Machine-learning estimates, not calculations

- ZrO2, Ta on interstitial sites with charge +2, tetragonal: ML-r2SCAN migration barrier 2.12 eV
- Al2O3 (R-3c), interstitial Lu carrying total charge +1, corundum: surrogate r2SCAN hopping barrier for long-range diffusion 2.49 eV
- SiC (P63mc), Co_Si–V_Si pair in charge state +2, 4H: ML-r2SCAN migration enthalpy 4.86 eV